Machine-learning estimates, not calculations

cadmium telluride (CdTe), Sn_Cd–Sn_Cd center by estimated HSE06 => E_b for Sn_Cd⁰ + Sn_Cd⁰ → (Sn_Cd–Sn_Cd)⁰ (positive = bound) 0.27 eV
magnesium oxide (MgO), Sc_Mg–Niᵢ center by surrogate HSE06 => E_b for neutral pair from neutral constituents (positive = bound) 0.47 eV
bixbyite indium oxide, W_In–W_In center by ML-estimated HSE06 => E_b for Fermi level at the host's own trapped hole's level (positive = bound) -2.49 eV
cubic yttrium oxide, Zr_Y–Beᵢ center by surrogate HSE06 => E_b for Zr_Y⁰ + Beᵢ⁰ → (Zr_Y–Beᵢ)⁰ (positive = bound) 0.38 eV
hexagonal lanthanum oxide, Al_La–Si_La center by ML-predicted HSE06 => E_b for neutral pair from neutral constituents (positive = bound) 0.21 eV
4H-silicon carbide, Si_C–Feᵢ center by estimated HSE06 => E_b for Si_C⁰ + Feᵢ¹⁺ → (Si_C–Feᵢ)¹⁺ (positive = bound) 0.55 eV
2H-tungsten diselenide, Na_W–Ti_W center by ML-predicted HSE06 => E_b for Na_W⁰ + Ti_W⁰ → (Na_W–Ti_W)⁰ (positive = bound) 1.05 eV
m-zirconia, Si_Zr–Cuᵢ center by ML-HSE06 => E_b for Si_Zr⁰ + Cuᵢ¹⁺ → (Si_Zr–Cuᵢ)¹⁺ (positive = bound) 0.96 eV